Surrogate-model predictions

formula	functional	remark	result
Zr3AlN(021) on top of MnPt(110)	ML-estimated r2SCAN+rVV10	-	ideal work of separation (W_sep) 3.66 J m-2
NaF(100) on top of BeO(10-10)	ML-estimated r2SCAN+rVV10	-	ideal work of separation (W_sep) 0.62 J m-2
Pmmn Cu3Al(021) on Fm-3m Co2MnGa(100)	ML-estimated r2SCAN+rVV10	-	ideal work of separation (W_sep) 3.67 J m-2
Pm-3n V3Sb(100) on Pm-3m FeNi3(100)	ML-estimated r2SCAN+rVV10	-	ideal work of separation (W_sep) 4.65 J m-2
Im-3m K(111) on R-3m RbLaSe2(0001)	ML-estimated r2SCAN+rVV10	this method failed a lab check: work of separation	ideal work of separation (W_sep) 0.49 J m-2
In(001) on top of Na2S(111)	ML-estimated r2SCAN+rVV10	this method failed a lab check: work of separation	ideal work of separation (W_sep) 0.38 J m-2
Bi2O3(−101) covered by Ag(111)	ML-estimated r2SCAN+rVV10	this method failed a lab check: a work of adhesion's change between two substrates	separation work 0.76 J m-2
VB(010) on top of monoclinic Ga2O3(100)	ML-estimated r2SCAN+rVV10	this method failed a lab check: work of separation	ideal work of separation (W_sep) 2.86 J m-2
V3Si(100) on top of Rb2CaH4(001)	ML-estimated r2SCAN+rVV10	this method failed a lab check: work of separation	ideal work of separation (W_sep) 1.14 J m-2
LaRh2(111) on top of tetragonal YSi2(001)	ML-estimated r2SCAN+rVV10	-	ideal work of separation (W_sep) 3.36 J m-2
CdSnAs2(100) on top of BaCeO3(010)	ML-estimated r2SCAN+rVV10	-	ideal work of separation (W_sep) 0.61 J m-2
Pnma SrY2O4(001) on P63mc CdBr2(0001)	ML-estimated r2SCAN+rVV10	-	ideal work of separation (W_sep) 0.36 J m-2
WB(001) on top of NiAl(110)	ML-estimated r2SCAN+rVV10	-	ideal work of separation (W_sep) 3.81 J m-2
RuO2(100) on top of hexagonal BN(0001)	ML-estimated r2SCAN+rVV10	this method failed a lab check: work of separation	ideal work of separation (W_sep) 0.33 J m-2
CaS(100) on top of RuSb2(010)	ML-estimated r2SCAN+rVV10	-	ideal work of separation (W_sep) 0.38 J m-2
ZrGe2(010) on top of Cu3Al(021)	ML-estimated r2SCAN+rVV10	-	ideal work of separation (W_sep) 2.64 J m-2